Machine-learning estimates, not calculations

formula	case	theory	binding energy when E_F lies at the conduction band's bottom [eV]
monoclinic HfO2	extra, interstitial H atom beside substitutional I on the O sublattice	surrogate HSE06	0.38